Estimated by a model fitted to DFT

4H-SiC in P63mc, Cl on Si's site next to N on C's site / estimated HSE06 (remark: shallow levels aren't counted) / transition level below conduction band (-1/-2) 0.03 eV
baddeleyite-type HfO₂, Si dopant on a Hf site adjacent to an interstitial C atom / ML-estimated HSE06 / binding energy (positive if they attract) (Si_Hf(-1) + C_i(-2) → Si_Hf–C_i(-3)) 1.39 eV
α-Al₂O₃ in R3̄c, rhombohedral, Ga dopant on an Al site adjacent to an interstitial Ni atom / ML-estimated HSE06 (remark: shallow levels aren't counted) / transition level above valence band (0/-2) 7.15 eV